Estimates, from a fitted model

As a reference point, Li3Yb5O2F14 has an ML-estimated elastic constant c13 of 43.8 GPa.